{"formula": "Au3Zn/InGaAs2(001) contact", "xc": "ML-r2SCAN", "interface energy per unit area [J/m²]": 0.54}
{"formula": "Er2Pt/InGaP2(001) contact", "xc": "ML-r2SCAN", "interface energy per unit area [J/m²]": -1.23}
{"formula": "Cr3Ga on Ge(111)", "xc": "ML-r2SCAN", "interface energy per unit area [J/m²]": 1.40}
{"formula": "Nb3Ga/ZnO(000-1) contact", "xc": "ML-r2SCAN", "interface energy per unit area [J/m²]": -1.52}
{"formula": "MnSi on c-BN(001)", "xc": "ML-r2SCAN", "interface energy per unit area [J/m²]": 4.60}
{"formula": "TaB2/BAs(001) contact", "xc": "ML-r2SCAN", "interface energy per unit area [J/m²]": 1.65}
{"formula": "C49-TiSi2 on InAlP2(001)", "xc": "ML-r2SCAN", "interface energy per unit area [J/m²]": 0.50}
{"formula": "Yb/4H-SiC(000-1) contact", "xc": "ML-r2SCAN", "interface energy per unit area [J/m²]": 1.11}
{"formula": "TiP/ZnSe(110) contact", "xc": "ML-r2SCAN", "interface energy per unit area [J/m²]": 0.96}
{"formula": "VPd2/GaN(10-10) contact", "xc": "ML-r2SCAN", "interface energy per unit area [J/m²]": 1.41}
{"formula": "NbO/InAlAs2(001) contact", "xc": "ML-r2SCAN", "interface energy per unit area [J/m²]": -0.57}
{"formula": "Cu2Sb/SiGe(001) contact", "xc": "ML-r2SCAN", "interface energy per unit area [J/m²]": 0.63}
{"formula": "RhSn on c-BN(001)", "xc": "ML-r2SCAN", "interface energy per unit area [J/m²]": 4.82}
{"formula": "HfAl3 on Si(001), with segregated Ir", "xc": "ML-r2SCAN", "interface energy per unit area [J/m²]": 0.60}
{"formula": "La3Sn7/c-BN(001) contact", "xc": "ML-r2SCAN", "interface energy per unit area [J/m²]": 3.38}
{"formula": "HfRu/InGaAs2(110) contact", "xc": "ML-r2SCAN", "interface energy per unit area [J/m²]": 0.89}